Learned estimates of DFT results for materials that may not exist

| Crystal | Symmetry | Theory | Bulk elastic modulus [GPa] |
|---|---|---|---|
| Co4Ni7Cu | #164 | ML-DFT (PBEsol) | 233 |